One useful number: TmP2Bi0.9Lu0.1O8 has an ML-estimated energy gap of 4.35 electron-volts. Likewise, V2AgBr3O13 possesses an ML-estimated bandgap of 2.47 eV. In2MgTe4 displays an ML-estimated thermal conductivity of 0.95 W/(m K). For As5Ba2KO15, the room-temperature ML-estimated static dielectric constant is 8.9. Furthermore, K3Sb7Si exhibits an ML-estimated lattice contribution to the thermal conductivity of 0.61 W/(m K). Under ambient conditions, Si0.4N0.6 has an ML-estimated C11 of 460 GPa. Panel (b): Ba1.92Sr0.08Zn0.2B2S5.2, room-temperature ML-estimated band gap energy 3.7 electron-volts. The ML-estimated Debye temperature Θ_D of NbSiTc is generally given as 386 K.